Estimates, from a fitted model

# ML-estimated high-frequency dielectric constant; ML-estimated volume modulus [GPa]; ML-estimated volume per atom [Å³]
Mg0.91Ge0.09Se (Fm-3m): 6.6 62 20.8
I$_{4}$Pb: 6.8 11 44.2
ZnO$_{0.9}$Se$_{0.1}$: 4.04 130 12.91
Te$_{5}$Sb$_{3}$I$_{3}$Pb$_{2}$O$_{15}$: 5.00 34 19.16
Sm4CaFe2S9: 7.2 74 21.4
Li$_{0.1592}$Ag$_{1.8308}$Te: 11.7 50 23.5
In$_{0.95}$Al$_{0.05}$Te$_{0.99}$: 13.6 28 31.0
ZnSiSb$_{2}$ (I$\bar{4}$2d): 13.0 59 27.0